Approximate values: calculated results with some random noise added.

Going by approximate r²SCAN, the three-dimensional diffusion barrier (upper limit) for interstitial bromine diffusion in hexagonal La2O3 (P-3m1, trigonal, q = -1) should be 2.28 eV.
In the case of an aluminum–vacancy defect pair (Al_B–Va_B) in h-BN (remark: Al_B–v_B(-2) has rearranged away from the named sites; Al_B–v_B(-3) has rearranged away from the named sites; Al_B–v_B(-3) may not be converged), the (3−/2−) CTL below the CBM from approximate HSE06 is -0.4 eV.
For interstitial indium diffusion in zinc-blende CdTe (F-43m, cubic, q = +1), the approximate r²SCAN migration barrier in all three dimensions is about 1.22 eV.
As for an indium–nitrogen defect pair (In_Zn–N_O) in wurtzite ZnO, the (0/+) CTL above the VBM with approximate PBE0 comes out at 0.82 eV.
The electron barrier height shift obtained with approximate r²SCAN (VASP, relaxed) for the Al-for-Si substitution at plane 4, site 4 (4-fold coordinated by Si) in a-Ti0.50Si0.50-on-Si contact sample 9 is about 0.57 eV.
The value we adopt for the approximate r²SCAN ΔE_seg per defect of a Σ9(114) grain boundary in Mo with substitutional O at the tight site is about -2.22 eV.
For the Si/Si0.75Ge0.25(001) heterojunction with O incorporated interstitially at the interface (impurity sheet density 0.83×10¹⁴ cm⁻²) (remark: the alloy is an ordered stand-in; a nearly equal site gives another shift), we find the approximate r²SCAN impurity segregation energy (interface minus bulk Si0.75Ge0.25) to be 0.0 eV.
The short answer is that the approximate r²SCAN migration barrier within the (0 0 1) plane for interstitial iron diffusion in 4H-SiC (P6_3mc, hexagonal, q = +2) (remark: At the highest saddle the closed shell isn't the lowest electronic state; If the spin changes on the way, to 4 unpaired electrons, the barrier in r2SCAN could be as low as 2.48 eV; If the spin changes on the way, to 4 unpaired electrons, the barrier in HSE06 could be as low as 2.27 eV; If the spin changes on the way, to 2 unpaired electrons, the barrier in r2SCAN in the smaller cell could be as low as 2.63 eV) is about 3.08 eV.
Approximate HSE06 puts the solute segregation energy ΔE_seg referenced to a bulk-like site in Ge for substitutional Be on the Ge site at the GaAs/Ge(001) interface (impurity sheet density 1.55×10¹⁴ cm⁻²) at about -0.62 eV.
Turning to YB2 in contact with ZnS(110) (remark: this method failed its lab check), the approximate r²SCAN with HSE06 band edges φBn amounts to 1.37 eV.
The approximate HSE06 E_bind for neutral defects (positive = bound) for a tin–silicon defect pair (Sn_Si–Si_i) in Si-I is -0.36 eV.
Method: approximate HSE06; property: change in the band offsets of In0.25Ga0.75N relative to GaN; structure: B in place of Ga or In at the interface of In0.25Ga0.75N on GaN(0001) (2.85×10¹⁴ per cm²); value: about -0.18 eV.
Going by approximate HSE06, the E_bind for EF at midgap (positive = bound) for an aluminum–copper defect pair (Al_Zn–Cu_Zn) in zincite (ZnO) should be about -0.4 eV.
If you need the (2−/−) CTL above the VBM for a silicon–zirconium defect pair (Si_Al–Zr_Al) in 2H-AlN (remark: the host may rearrange around Si_Al–Zr_Al(-1); the host may rearrange around Si_Al–Zr_Al(-2)), approximate HSE06 gives about 5.3 eV.
For a system consisting of substitutional Bi on the As site at the In0.5Al0.5As/In0.5Ga0.5As(001) interface (impurity sheet density 1.44×10¹⁴ cm⁻²), the approximate HSE06 energy of partitioning from In0.5Ga0.5As into In0.5Al0.5As is 0.3 eV.
Result for C on Al's site in α-Al2O3 (R-3c), approximate HSE06 level, (−/0) CTL above the VBM: 4.93 eV.
Question: For substitutional Sb on Si site 3 (4 Ti and 2 Si neighbors) in layer 1 of the a-Ti0.50Si0.50/Si interface (sample 7), what is the electron barrier height shift in approximate r²SCAN (VASP, unrelaxed)? Answer: about 0.0 eV.
